Surrogate-model predictions

{"formula": "polar orthorhombic HfO₂", "sg": "#29", "case": "sodium-scandium pair (Na_Hf–Sc_Hf)", "xc": "estimated HSE06", "E_bind for Na_Hf (q = -3) + Sc_Hf (q = -1) ⇌ (Na_Hf-Sc_Hf) (q = -4) (positive = bound) [eV]": -0.43}
{"formula": "hexagonal La₂O₃", "sg": "#164", "case": "carbon-chlorine pair (Cᵢ–Clᵢ)", "xc": "estimated HSE06", "E_bind for Cᵢ (q = +2) + Clᵢ (q = -1) ⇌ (Cᵢ-Clᵢ) (q = +1) (positive = bound) [eV]": 1.18}
{"formula": "hcp Co", "sg": "#194", "case": "nitrogen hopping between interstitial positions", "xc": "ML-r2SCAN", "migration barrier [eV]": 1.09}
{"formula": "monoclinic Ga₂O₃", "case": "fluorine-zirconium pair (F_O–Zr_Ga)", "xc": "ML-predicted HSE06", "E_bind for Fermi level at the host's own trapped hole's level (positive = bound) [eV]": -0.62}
{"formula": "bixbyite Y₂O₃", "case": "molybdenum-manganese pair (Mo_Y–Mnᵢ)", "xc": "surrogate HSE06", "E_bind for Fermi level in the middle of the gap (positive = bound) [eV]": 0.58}
{"formula": "CaF2", "sg": "Fm-3m", "case": "S on F's site next to Si on Ca's site", "xc": "ML-HSE06", "E_bind for S_F (q = -1) + Si_Ca (q = +2) ⇌ (S_F-Si_Ca) (q = +1) (positive = bound) [eV]": 3.23}
{"formula": "3C-SiC", "sg": "F-43m", "case": "P on Si's site next to interstitial Fe", "xc": "estimated HSE06", "remark": "shallow levels aren't counted", "(2+/+) thermodynamic transition level above the valence band edge [eV]": 1.43}
{"formula": "rutile TiO₂", "case": "silicon-copper pair (Si_O–Cuᵢ)", "xc": "estimated HSE06", "remark": "shallow levels aren't counted", "(5+/+) thermodynamic transition level above the valence band edge [eV]": 2.45}
{"formula": "rock salt TiC", "sg": "#225", "case": "helium hopping between interstitial positions", "xc": "surrogate r2SCAN", "migration barrier [eV]": 0.98}
{"formula": "HfZrO4", "sg": "Pc", "case": "Na on Zr's site next to Y on Zr's site, an ordered alloy", "xc": "ML-predicted HSE06", "E_bind for Na_Zr (q = 0) + Y_Zr (q = -1) ⇌ (Na_Zr-Y_Zr) (q = -1) (positive = bound) [eV]": 0.39}
{"formula": "wurtzite BeO", "sg": "#186", "case": "V_O-mediated C_O diffusion, doubly positive", "xc": "surrogate HSE06", "migration barrier [eV]": 2.76}
{"formula": "zinc blende InP", "sg": "#216", "case": "iron-phosphorus pair (Fe_In–P_In)", "xc": "surrogate HSE06", "E_bind for Fe_In (q = -1) + P_In (q = +2) ⇌ (Fe_In-P_In) (q = +1) (positive = bound) [eV]": 0.66}